Estimated by a model fitted to DFT

* Pm-3m NiAl(110) on I4/mcm Co2B(211): ML-estimated r²SCAN+rVV10 work of separation 4.08 J/m2
* hexagonal FeSn(0001)/hexagonal Ti2GaC(0001): ML-estimated r²SCAN+rVV10 work of separation 4.3 J/m2
* tetragonal CoPt(001)/monoclinic Bi2Ti4O11(201): ML-estimated r²SCAN+rVV10 (remark: this method failed a lab check: work of separation) work of separation 1.92 J/m2
* Fm-3m Pb(110) on Pnma Cr3C2(001): ML-estimated r²SCAN+rVV10 work of separation 2.14 J/m2
* tetragonal Ti5Si4(100)/rhombohedral RbErO2(0001): ML-estimated r²SCAN+rVV10 (remark: this method failed a lab check: work of separation) work of separation 0.44 J/m2
* P63/mmc Ru(10-10) on Fm-3m BaF2(110): ML-estimated r²SCAN+rVV10 (remark: this method failed a lab check: work of separation) work of separation 1.03 J/m2
* rhombohedral PdCoO2(0001)/tetragonal MoSi2(101): ML-estimated r²SCAN+rVV10 work of separation 5.19 J/m2
* cubic NdHg(110)/orthorhombic Cu3Al(001): ML-estimated r²SCAN+rVV10 work of separation 2.31 J/m2
* rhombohedral PrAlO3(10-14)/rhombohedral LaAlO3(11-20): ML-estimated r²SCAN+rVV10 work of separation 3.31 J/m2
* Fd-3m LiGa(111) on Fm-3m NdTe(100): ML-estimated r²SCAN+rVV10 work of separation 0.82 J/m2
* hexagonal Pd2Ge(10-10)/cubic ThSe(100): ML-estimated r²SCAN+rVV10 work of separation 2.35 J/m2
* orthorhombic Hf3AlN(001)/hexagonal MoP(10-10): ML-estimated r²SCAN+rVV10 work of separation 3.63 J/m2
* Fm-3m Cu(100) on R-3m RbLaSe2(0001): ML-estimated r²SCAN+rVV10 (remark: this method failed a lab check: work of separation) work of separation 0.35 J/m2
* tetragonal CuAu(001)/cubic LaMg(110): ML-estimated r²SCAN+rVV10 work of separation 2.64 J/m2
* rhombohedral KBrO3(11-20)/orthorhombic Ca2Sn(001): ML-estimated r²SCAN+rVV10 work of separation 1.2 J/m2
* La(111) bonded to PbWO4(101): ML-estimated r²SCAN+rVV10 (remark: this method failed a lab check: a work of adhesion's change between two substrates) work of separation 1.64 J/m2
* orthorhombic Zr3AlN(021)/hexagonal Tl(10-10): ML-estimated r²SCAN+rVV10 work of separation 2.03 J/m2
* tetragonal Zr2Ni(110)/hexagonal Tm(0001): ML-estimated r²SCAN+rVV10 work of separation 3.04 J/m2
* cubic DyH2(110)/tetragonal NbGa3(001): ML-estimated r²SCAN+rVV10 work of separation 1.93 J/m2
* cubic V3Si(111)/trigonal ZrSe2(0001): ML-estimated r²SCAN+rVV10 (remark: this method failed a lab check: work of separation) work of separation 2.26 J/m2
* hexagonal YSF(0001)/cubic CaSe(100): ML-estimated r²SCAN+rVV10 work of separation 0.87 J/m2
* tetragonal InGaSb2(100) [zincblende (110)]/cubic SrS(100): ML-estimated r²SCAN+rVV10 work of separation 0.46 J/m2
* P4/mbm Hf3Si2(100) on Pmn21 Ag3PSe4(110): ML-estimated r²SCAN+rVV10 (remark: this method failed a lab check: work of separation) work of separation 2.79 J/m2
* cubic Pt(111)/cubic AlAs(111)A: ML-estimated r²SCAN+rVV10 (remark: this method failed a lab check: work of separation) work of separation 2.41 J/m2
* orthorhombic GaO2H(100)/SiC(100) [F-43m]: ML-estimated r²SCAN+rVV10 work of separation 4.75 J/m2
* P63/mmc Tm(0001) on P63mc BeO(10-10): ML-estimated r²SCAN+rVV10 (remark: this method failed a lab check: work of separation) work of separation 1.42 J/m2
* cubic V3Si(100)/cubic ScPdSb(110): ML-estimated r²SCAN+rVV10 (remark: this method failed a lab check: work of separation) work of separation 2.58 J/m2
* cubic TmIn3(110)/monoclinic Ca3WO6(010): ML-estimated r²SCAN+rVV10 (remark: this method failed a lab check: work of separation) work of separation 1.49 J/m2
* trigonal Ta2N(10-10)/cubic Mo(110): ML-estimated r²SCAN+rVV10 work of separation 4.43 J/m2
* rhombohedral Ge4As2Te7(0001)/hexagonal CdSe(10-10): ML-estimated r²SCAN+rVV10 work of separation 0.37 J/m2
* Sb(0001) bonded to HfC(110): ML-estimated r²SCAN+rVV10 (remark: this method has passed no lab check, and failed one on pairs that react) work of separation 1.89 J/m2
* P63/mmc Sr(0001) on R-3c Al2O3(0001): ML-estimated r²SCAN+rVV10 (remark: this method failed a lab check: work of separation) work of separation 1.89 J/m2